According to ML-r2SCAN, Mg₃Rh₂IrIn₃ (P6̄2m) has an incompressibility of 111 GPa.
At the ML-r2SCAN+rVV10 level, H₁₃C₉N₆F (P2/m) shows an incompressibility of 15.7 GPa.
According to ML-r2SCAN+rVV10 with HSE06 band edges, N on Se's site in Cd2SeS (P-4m2) (remark: further charges may be stable) has an ε(0/-) − Ev of 0.39 eV.
According to ML-r2SCAN, Er₃Ru₆Ge₂(211) (Im3̄m) has a H adsorption energy (r2SCAN) of -1.11 eV.